Predictions of a model fitted to DFT for real and hypothetical materials (not calculations):

Ca2AsI(10-11) with a TmTl(110) overlayer by ML-r2SCAN+rVV10 (remark: this method failed a lab check) => ideal work of separation (W_sep) 0.73 J/m^2
monoclinic Al2O3(100) with a FeAs2(101) overlayer by ML-r2SCAN+rVV10 (remark: this method failed a lab check) => ideal work of separation (W_sep) 0.50 J/m^2
LaBr3(10-10) with an Ag(100) overlayer by ML-r2SCAN+rVV10 (remark: this method failed a lab check) => ideal work of separation (W_sep) 0.31 J/m^2
SrMg2N2(0001) with a TiSi2(001) [Fddd] overlayer by ML-r2SCAN+rVV10 (remark: this method failed a lab check) => ideal work of separation (W_sep) 1.49 J/m^2